Estimates for ideal, clean interfaces

Formula  Theory  Remark  Work of separation [J/m²]
orthorhombic W2C(010) on tetragonal CuGaSe2(101)  ML-predicted r2SCAN+rVV10  this method failed a lab check: work of separation  2.41
fluorite-type NiSi2(111) on rutile IrO2(100)  ML-predicted r2SCAN+rVV10  -  3.38
Pnma Pt2Ge3(201) on P6/mmm SrPd5(10-10)  ML-predicted r2SCAN+rVV10  -  3.33
Pt3Sn(111)/IrO2(100) stack  ML-predicted r2SCAN+rVV10  this method has passed no lab check, and failed one on pairs that react  2.35
I4/mcm Mo5Si3(101) on Pm-3m HoMg(110)  ML-predicted r2SCAN+rVV10  -  3.03
P63/mcm Hf5Ge3(10-10) on P4/nmm SrTiN2(001)  ML-predicted r2SCAN+rVV10  this method failed a lab check: work of separation  1.97
Ce(001)/V2C(111) stack  ML-predicted r2SCAN+rVV10  this method has passed no lab check, and failed one on pairs that react  3.2
cubic LaMg2(100) on zinc-blende AlSb(100)  ML-predicted r2SCAN+rVV10  this method failed a lab check: work of separation  2.42
hexagonal TaB2(10-12) on cubic LaPd3(110)  ML-predicted r2SCAN+rVV10  -  3.52
trigonal Sb2Te(0001) on orthorhombic LaFeO3(100)  ML-predicted r2SCAN+rVV10  this method failed a lab check: work of separation  0.44
orthorhombic Pd7Se4(110) on tetragonal CsAgO(100)  ML-predicted r2SCAN+rVV10  this method failed a lab check: work of separation  0.67
tetragonal PbTiO3(100) on trigonal CaMg2Bi2(0001)  ML-predicted r2SCAN+rVV10  -  1.33